Estimated by a model fitted to DFT

According to ML-HSE06, Ge substituting for Zr and an interstitial Be atom on neighbouring sites in monoclinic ZrO2 (remark: shallow levels aren't counted) has a 0/-2 ionization level above the VBM of 4.82 eV.
According to ML-predicted HSE06, a single F atom replacing Si directly beside an interstitial K atom in 4H-SiC has a binding energy associated with F_Si(-3) + K_i(+1) → F_Si–K_i(-2) of 3.2 eV.
According to ML-HSE06, a nearest-neighbor pair of the oxygen vacancy and tungsten at a tin site in rutile SnO2 (P42/mnm) has a binding energy (attraction positive) for W_Sn(+1) + v_O(+2) → W_Sn–v_O(+3) of -0.5 eV.
According to ML-HSE06, lanthanum on the gallium site paired with manganese substituting for gallium in alpha-GaN (remark: shallow levels aren't counted) has a depth of the +2/+1 level below the CBM of 2.81 eV.
According to estimated HSE06, Ge on In's site next to Te on P's site in zinc-blende InP (F-43m) (remark: shallow levels aren't counted) has an energy of the +2/0 transition below the conduction band bottom of 0 eV.
At the surrogate HSE06 level, a rhenium atom occupying a zirconium site beside substitutional lanthanum on the hafnium sublattice in HfZrO4 (Pc) (an ordered alloy) shows a binding energy of the pair in charge state -4 of -0.08 eV.
At the estimated HSE06 level, In on the Mo sublattice adjacent to substitutional Ta on the Mo site in molybdenite (MoS2) (P63/mmc) shows a E_B (neutral) of -0.13 eV.
According to ML-estimated HSE06, the C-on-O substitution directly beside the N-on-O substitution in alpha-quartz GeO2 (P3121) has a binding energy associated with C_O(0) + N_O(0) → C_O–N_O(0) of 2.08 eV.
At the ML-HSE06 level, the first-neighbour pair formed by a single Pd atom replacing Si and P substituting for Si in silicon (remark: shallow levels aren't counted) shows a E(0/-1) − E_VBM of 1.01 eV.
At the ML-HSE06 level, Mn on Ti's site next to interstitial F in rutile (TiO2) (remark: shallow levels aren't counted) shows a +3/+2 ionization level above the VBM of 0.22 eV.
At the ML-predicted HSE06 level, gallium at a silicon site beside beryllium on the silicon site in α-quartz SiO2 shows a binding energy (positive if they attract) (Be_Si(-1) + Ga_Si(-1) → Be_Si–Ga_Si(-2)) of -0.25 eV.
According to ML-estimated HSE06, substitutional Sr on the Hf site next to the Br-on-O substitution in baddeleyite-type HfO2 (remark: shallow levels aren't counted) has a -2/-3 ionization level above the VBM of 5.52 eV.